Neural-network predictions for possibly hypothetical materials (not simulated directly):

Y2RhAuIn4 in Amm2
functional: ML-r2SCAN
reflectance (650 nm): 54.8 %

Zn$_3$O$_2$(PO$_4$) in Cmc2$_1$
functional: ML-r2SCAN
estimated least direct gap slope with log volume: -0.35 eV

La$_6$Zr$_4$Al$_6$Si$_3$Sb$_6$As$_3$ in P1
functional: ML-r2SCAN
interband ε2 (0.75 eV): 25.4

amorphous 86.2SiO$_2$-7.2Al$_2$O$_3$-3.3B$_2$O$_3$-3.3GeO$_2$ (mol%)
functional: ML-r2SCAN+rVV10
remark: a learned potential made the glass
mean bond length: 1.621 Å

SrNi2As in R-3m
functional: ML-r2SCAN
absorption of a small sphere in water (700 to 1350 nm): 6.44 μm²/μm³

Ti$_2$Au$_2$CoIrGa$_2$ in P-4m2
functional: ML-r2SCAN
largest spin moment within a sphere: 1.69 μB

Al$_7$Sn$_{30}$TeSe$_{35}$ in P3m1
functional: ML-r2SCAN
estimated band gap with spin-orbit coupling: 0.04 eV

TiNiSi$_2$ in Fm-3m
functional: ML-r2SCAN
interband ε2 (1.25 eV): 30.8

Ba$_6$Pd$_2$Pt in Pnnm
functional: ML-r2SCAN
states at the Fermi level: 0.457 per eV per atom

Ca$_3$Ag$_2$Pd$_9$ in Immm
functional: ML-r2SCAN
reflectance (450 nm): 50.3 %

ZrNi$_3$Zn$_2$ in P-3m1
functional: ML-r2SCAN
universal anisotropy index: 5.0

TiSn$_3$ in R-3m
functional: ML-r2SCAN
resistivity times mean free path along best axis: 14.8 ×10⁻¹⁶ Ω m²

CoB in Cmcm
functional: ML-r2SCAN
vibrational free energy (600 K): -11 meV/atom

Ba$_3$Ru$_2$O$_8$ in C2/m
functional: ML-r2SCAN
hydrostatic bulk modulus: 73 GPa

AlCd(NO$_2$)$_3$ in R3
functional: ML-r2SCAN
electronic polarisability: 12.1 Å³ per formula unit

Sb(TeO$_3$)F in P2$_1$/m
functional: ML-r2SCAN + spin-orbit coupling
conduction spin splitting coefficient α: 0.0000 eV Å